Learned estimates of DFT results (not simulated directly)

* Mn4GeSe2 (I4/mmm): ML-r²SCAN hole mass 1.0 m_e
* CuGaSeS (#24), substitutional fluorine impurity at the sulfur site: an ML model of the study of a defect (r²SCAN, against HSE06's band edges) (remark: further charges may be stable) defect formation enthalpy at mid-gap E_F under the growth conditions most favourable to the defect 1.6 eV